A fitted model's guesses (not first-principles results)

With ML-r²SCAN, we obtain for a-Ti0.64Nb0.23Al0.13 (remark: a learned potential made the glass) an average bond length of 2.90 angstrom.

With ML-r²SCAN, we obtain for ThAsH (P63/mmc) a cohesive energy (E_coh) of 4.9 eV/atom.